Estimated by a model fitted to DFT

- ZB GaAs, Ge_Ga-V_Ga complex: estimated HSE06 binding energy (positive if they attract) (Fermi level at the conduction band's bottom) 0.92 eV
- bixbyite In2O3 (Ia-3), Y substituting for In beside substitutional Ge on the In sublattice: ML-HSE06 binding energy of the pair in charge state +1 0.08 eV
- HfZrO4 (Pc), F_O substitutional defect next to Te at a site normally held by O, an ordered alloy: ML-predicted HSE06 reaction energy gain for F_O(+1) + Te_O(0) → F_O–Te_O(+1) 0.36 eV
- theta-Al2O3 (C2/m), Hf on Al's site next to Se on O's site: surrogate HSE06 complex binding energy with E_F at the valence band's top -1.12 eV
- rutile SnO2, Cl on O's site next to Se on O's site: ML-estimated HSE06 binding energy (positive if they attract) (Cl_O(+1) + Se_O(+2) → Cl_O–Se_O(+3)) -0.23 eV
- c-Si, complex of one Cu atom in an interstitial position and Pt substituting for Si at nearest-neighbour separation: ML-estimated HSE06 binding energy (attraction positive) for Pt_Si(-1) + Cu_i(+1) → Pt_Si–Cu_i(0) 0.85 eV
- rhombohedral LaAlO3 (R-3c), Mn on the Al sublattice next to Zn on the La sublattice: ML-predicted HSE06 binding energy of the pair in charge state +1 0.85 eV
- wurtzite GaN, C at a site normally held by Ga with the Ni interstitial as its nearest neighbour: surrogate HSE06 binding energy (positive if they attract) (C_Ga(+1) + Ni_i(+1) → C_Ga–Ni_i(+2)) 0.75 eV
- α-SnO (P4/nmm), complex of Cu on the Sn site and Zn substituting for Sn: estimated HSE06 neutral-state association energy 0.35 eV
- tungstenite (WS2) (P63/mmc), nearest-neighbor pair of indium in place of one tungsten atom and chlorine at a sulfur site: surrogate HSE06 binding energy for E_F pinned at mid-gap 1.45 eV
- m-ZrO2, Zn-on-Zr substitution in the first coordination shell of substitutional C on the O site: ML-HSE06 association energy for C_O(+6) + Zn_Zr(-2) → C_O–Zn_Zr(+4) 3.83 eV
- α-quartz SiO2 (P3221), Al_Si-Li_i complex: estimated HSE06 binding energy (positive if they attract) (Fermi level at the conduction band's bottom) -0.27 eV
- Si2N2O (Cmc21), F substituting for O with Ga on the Si sublattice as its nearest neighbour: ML-HSE06 binding energy in the neutral charge state 5.34 eV
- beta-Si3N4, C replacing a Si atom paired with substitutional In on the Si sublattice: surrogate HSE06 complex binding energy, C_Si(0) + In_Si(0) → C_Si–In_Si(0) 1.29 eV
- ZrSiO4 (I41/amd), Zn on the Zr sublattice next to La occupying one Zr site: ML-predicted HSE06 energy released by the reaction La_Zr(-1) + Zn_Zr(-2) → La_Zr–Zn_Zr(-3) -0.39 eV
- CaF2 (Fm-3m), Sn_Ca-Co_i complex: ML-predicted HSE06 binding energy, neutral complex from neutral partners 0.88 eV